ML-DFT-r2SCAN gives Ag1 Ca1 F6 In1 (P42nm) a static dielectric constant of 6.19. ML-r²SCAN+rVV10 gives In5 Li1 Te8 (P-42m) a static dielectric constant of 11.9. ML-DFT-r2SCAN predicts that Br3 La1 O9 (Cc) has a static dielectric constant of 8.5. ML-DFT-r2SCAN predicts that Rh1 Sc1 Se3 (Pna21) has a static dielectric constant of 24.0. ML-r²SCAN and r²SCAN+rVV10 gives Au4 Se3 Tl2 (Pmmn) a static dielectric constant of 21.7. ML-r²SCAN and r²SCAN+rVV10 gives Ag5 Bi5 Ge10 S12 Se18 (C2/c) a static dielectric constant of 16.2. ML-DFT-r2SCAN gives K3 O14 Rb3 Si4 Y2 (Cmc21) a static dielectric constant of 8.6. ML-r²SCAN+U and HSE06 predicts that Ca3LaMn2Mo2O12 (P1) has a static dielectric constant of 31.7. ML-HSEsol gives Al1 F24 Li9 Tc3 (P63) a static dielectric constant of 6.9. ML-r²SCAN+U and HSE06 gives As1 Cr1 Li4 O6 (C2) a static dielectric constant of 13.2. ML-r²SCAN+U and HSE06 gives InScCoF6 (C2) a static dielectric constant of 12.3. ML-r²SCAN and r²SCAN+rVV10 gives Ba2 O3 Se3 Sr4 (R-3) a static dielectric constant of 13.4. ML-r²SCAN and HSE06 gives Li2 Na4 P4 S21 Sb2 (C2/c) a static dielectric constant of 9.7. ML-r²SCAN and r²SCAN+rVV10 gives Ag1 Sb2 (P21/c) a static dielectric constant of 21.0. ML-r²SCANh predicts that Nb1 O2 Rb1 (P63/mmc) has a static dielectric constant of 11.4. ML-r²SCAN+U and HSE06 predicts that Er1 Nb2 Ni3 O11 Sc1 (P-1) has a static dielectric constant of 22.2. ML-r²SCAN and r²SCAN+rVV10 predicts that Cs3 H5 Zn1 (I4/mcm) has a static dielectric constant of 8.3. ML-r²SCAN+U and HSE06 gives alpha-La2WO6 a static dielectric constant of 24.3. ML-r²SCAN and r²SCAN+rVV10 predicts that Ca1 Ga1 Ge1 H1 (P3m1) has a static dielectric constant of 20.2. ML-DFT-r2SCAN predicts that CaZr2F10 (C2/c) has a static dielectric constant of 6.6. ML-DFT-r2SCAN gives Ba2 Hf1 O6 Pt1 (Fm-3m) a static dielectric constant of 18.9. ML-r²SCAN and r²SCAN+rVV10 predicts that F2 H2 Mg4 O9 P2 (P63mc) has a static dielectric constant of 5.63. ML-r²SCAN+U and HSE06 gives Cs2Co4Ir3F21 (C2/c) a static dielectric constant of 6.01. ML-DFT-r2SCAN predicts that Cu1 F8 Ga2 In1 (C2/c) has a static dielectric constant of 13.1.